Values estimated by a neural network for materials that may not exist.

| compound | space group | method | isochoric specific heat at 298 K [J/(g K)] |
|---|---|---|---|
| orthorhombic Hg2ZrO4 | Fddd | ML-r2SCAN+rVV10 | 0.259 |
| Be2Ga2Se5 | P-3m1 | ML-r2SCAN+rVV10 | 0.364 |
| Mg6ScV4RhO19 | P-1 | ML-r²SCAN | 0.704 |
| SrGdAgSe3 | P21/m | ML-r2SCAN+rVV10 | 0.245 |
| triclinic KMn(SeO4)2 | P-1 | ML-r²SCAN | 0.583 |
| orthorhombic PI5 | Pbcm | ML-r2SCAN+rVV10 | 0.216 |
| Sc4Ir3In | P4/mmm | ML-r²SCAN | 0.214 |
| orthorhombic Fe2VF6 | Cmme | ML-r2SCAN+U | 0.700 |
| triclinic Cr(SO4)F | P-1 | ML-r2SCAN+U | 0.669 |
| ZrV2O7 | Pa-3 | ML-r²SCAN | 0.598 |
| RbVO(PO4)Cl | P4/nmm | ML-r2SCAN+U | 0.572 |
| CsCr5S8 | C2/m | ML-r²SCAN | 0.477 |
| orthorhombic Na2Al2Po5 | Pnma | ML-r²SCAN | 0.191 |
| tetragonal CsMg3PTe2 | P42/mmc | ML-r²SCAN | 0.335 |
| trigonal BaTaAsO6 | P312 | ML-r²SCAN | 0.338 |
| TiTaVO6 | P42nm | ML-r2SCAN+U | 0.447 |
| tetragonal ZnSiAs2 | I-42d | ML-r²SCAN | 0.368 |
| tetragonal KMoO(PO4)Cl | P4/nmm | ML-r2SCAN+U | 0.581 |
| triclinic Gd2In2Ru2O9 | P-1 | ML-r²SCAN | 0.333 |
| monoclinic Cs4Ga2As3P4 | C2/m | ML-r2SCAN+rVV10 | 0.294 |
| triclinic BaCa3CuAs3 | P-1 | ML-r²SCAN | 0.351 |
| hexagonal ScPd5 | P6/mmm | ML-r²SCAN | 0.248 |
| tetragonal Pb2TcO4 | I4/mmm | ML-r²SCAN | 0.253 |
| OsNI | Pmmn | ML-r2SCAN+rVV10 | 0.179 |